Estimates, from a fitted model

# ML-estimated optical dielectric constant; ML-estimated melting temperature T_m [K]; ML-estimated shear modulus [GPa]; ML-estimated fundamental band gap [electronvolts]; ML-estimated nanoindentation hardness [GPa]
AgCl0.92Br0.08, 4.06 700 7.9 3.07 0.119
Ba2TeO5, 3.71 1823 43.2 3.69 5.4
EuN6O10, 3.02 484 10.5 2.55 1.93
S3Au2, 9.4 761 14.3 1.29 1.43
Y2FeS4, 5.9 1794 28.5 1.58 3.29
Fe5Sb13, 28.7 1063 58 0.17 4.37
Cd2Si, 17.5 854 33.3 0.51 3.05
GeC, 7.3 2030 164 2.58 24.4